Estimates, from a fitted model

For each compound: ML-estimated forbidden gap [electron volts]; ML-estimated enthalpy of formation from the elements [eV/atom]; ML-estimated bulk modulus [GPa]
Ba4HfAs4: 0.87 -1.27 36.7
Ba3Dy2Cd2S2O5: 3.15 -2.69 79
LuSI: 3.67 -1.99 25.4
CsZn2BCl2O3: 6.34 -2.10 26.4
RbDy2KSe4: 2.96 -1.97 39.9
CsAlTe2: 2.76 -1.01 13.0
SnI1.88Cl0.12: 2.50 -0.52 18.1
Ba0.1Zn0.9Se2: 1.85 -0.63 47.5
Zr6YI12: 0.70 -1.15 26.9
HfS1.83Te0.17 (#164): 1.26 -1.70 38.2
PbSbO3: 2.54 -1.44 70
Pr0.005Y0.995PO4 (I41/amd): 8.56 -3.42 145
K3Sc0.99Nd0.01N2O8: 4.54 -1.63 35.9
BaAg2SiS4: 2.40 -1.06 49.6
ScTl0.97K0.03S2: 1.52 -1.56 54
SnS1.3Se0.7: 1.75 -0.50 31.9
SrYSbO: 1.52 -2.32 64
TiCdS0.18O2.82: 2.99 -2.49 168
ScAg5S4: 1.27 -0.62 63
Y0.2Sr0.8Pd3S4: 0.57 -0.91 103
BiOBr0.3I0.7: 1.80 -1.06 39.8
CuAl0.63Ga0.37O2: 2.96 -2.06 190
BaLi2SnSe2.8S1.2: 2.40 -1.36 33.1
K2SrSnS4: 3.19 -1.43 24.1